Values estimated by a neural network for materials that may not exist (not simulated directly):

## Al2InSbAs2 [Amm2], (131) surface
ML-DFT (r2SCAN) results
surface energy: 0.6 J/m2

## Y2Ge2NF13 [P-1]
ML-r2SCAN+rVV10 results
predicted band gap: 2.3 eV

## Sc3Ga3Fe2CuGe3 [P4mm, tetragonal]
ML-DFT (r2SCAN) results
E_form: -0.4 eV per atom

## Im-3m V(100)/P63mc AlN(11-20)
ML-r2SCAN+rVV10 with HSE06 band edges results
remark: this method failed a lab check
n-type SBH: 2.4 eV

## amorphous Al41Y41Si11Sc7 oxide
an ML model of a learned potential results
dens.: 4.0 g/cc

## a-SiO2–Sc2O3 (73.4 mol% SiO2, 26.6 mol% Sc2O3)
ML-DFT (r2SCAN) results
remark: a learned potential made the glass
predicted gap with tail states: 4.3 eV

## TiAl(101)/Mo-terminated MoB2(0001) (rhombohedral MoB2 structure) interface
ML-r2SCAN+rVV10 results
remark: this method failed a lab check
interfacial work of separation: 4.6 J/m2

## Y6Be8W2O23 [Pm-3]
ML-DFT (r2SCAN) results
high-frequency dielectric constant ε∞ (r2SCAN): 4.0

## BiAl2CoO8 [P4/mbm]
ML-DFT (r2SCAN) results
bulk modulus: 221 GPa

## RhSn2/SiGe(001) Schottky contact
ML-DFT (r2SCAN) results
γ_int: 0.7 J/m2

## a-HfSiO4 covered by Sn3Tc
ML-DFT (r2SCAN) results
remark: a learned potential made the glass
work of adhesion Wad for rigid separation: 0.2 J/m2

## Sr2ScUS6 [P-4, tetragonal]
ML-rev-vdW-DF2 results
predicted band gap: 0.8 eV

## double-layer AgTiAs2S6
ML-r2SCAN+rVV10 results
remark: this method failed a lab check
work of adhesion: 0.31 J/m2

## Ti4Zn3Cu2Rh9 [Cmmm, orthorhombic]
ML-r2SCAN, quasi-harmonic to first order results
r²SCAN orientation-averaged coefficient of linear thermal expansion at 300 K: 9 ppm/K

## a-As41Te59 (at.%)
an ML model of a learned potential results
dens.: 5.4 g/cc

## TiC(100)/ML MoSi2N4
ML-r2SCAN+rVV10 results
work of adhesion W_adh for rigid separation: 0.4 J/m2